Properties predicted by machine learning for possibly hypothetical materials

Sr8In3Cu9As16Rh4 (P-4m2) by ML-r2SCAN, quasi-harmonic to first order -> average linear CTE at 300 K (r2SCAN) 15.1 ×10⁻⁶ K⁻¹
hexagonal Mg(0001)/L12 NbIr3(100) by ML-r2SCAN+rVV10 (remark: this method failed a lab check) -> separation work 3.94 J/m^2
P-AuBr(001)/rhombohedral Cs2O(0001) interface by ML-r2SCAN+rVV10 with HSE06 band edges -> VBM of AuBr relative to Cs2O -1.26 eV
CaZn2Si2 (C2/m), (10-1) surface plane by ML-r2SCAN+rVV10 -> surface energy γ 0.95 J/m^2
amorphous silicon yttrium magnesium oxynitride (Si0.53Y0.33Mg0.14O0.883N0.541) by an ML model of a learned potential -> density 3.75 g/cm3
amorphous Si89N11 oxide by ML-r2SCAN+rVV10 (remark: a learned potential made the glass) -> density 2.34 g/cm3
Be5Zn6Ag6Ge3Te20 (I-4) by ML-r2SCAN+rVV10 -> electron effective mass m* 0.277 m_0
Hf4NiPd (P4/mcc), (101) surface by ML-r²SCAN -> work function Φ 3.82 eV